# Surrogate-model predictions for materials that may not exist

We ran ML-r²SCAN on tetragonal Mn₂Cr₅Si₃NiGe [#107] (remark: without LO-TO splitting) and found that its ω_max(Γ) is 384 cm^-1.
We ran ML-r²SCAN+U on triclinic C₁₆H₁₄N₂O₂S [#2] (remark: without LO-TO splitting) and found that its ω_max(Γ) is 3139 cm^-1.
We ran ML-r²SCAN on monoclinic Cs₃(LiSeO₄)(SeO₄) [#11] (remark: without LO-TO splitting) and found that its ω_max(Γ) is 907 cm^-1.
When tetragonal Ca₂LaAgAt₈ [#139] is calculated with ML-r²SCAN (remark: without LO-TO splitting), the ω_max(Γ) is 172 cm^-1.
We ran ML-r²SCAN+U on Y2MoO6 [P2/c] (remark: without LO-TO splitting) and found that its ω_max(Γ) is 844 cm^-1.
When cubic Fe₁₅Be [#221] is calculated with ML-r²SCAN (remark: without LO-TO splitting), the ω_max(Γ) is 432 cm^-1.
When orthorhombic zinc molybdenum oxide [#63] is calculated with ML-r²SCAN+U (remark: without LO-TO splitting), the ω_max(Γ) is 968 cm^-1.
When cubic Ge₆SiO₈ [#216] is calculated with ML-r²SCANh (remark: without LO-TO splitting), the ω_max(Γ) is 898 cm^-1.
When monoclinic Ag₂InGaO₄ [#12] is calculated with ML-r²SCAN+rVV10 (remark: without LO-TO splitting), the ω_max(Γ) is 643 cm^-1.
We ran ML-r²SCAN+U on Ni3Se4O10Cl2 [C2/m] (remark: without LO-TO splitting) and found that its ω_max(Γ) is 876 cm^-1.
We ran ML-r²SCAN on tetragonal Zr₂Ni₂AlAs [#122] (remark: without LO-TO splitting) and found that its ω_max(Γ) is 339 cm^-1.
We ran ML-r²SCAN on orthorhombic rubidium triborate [#19] (remark: without LO-TO splitting) and found that its ω_max(Γ) is 1535 cm^-1.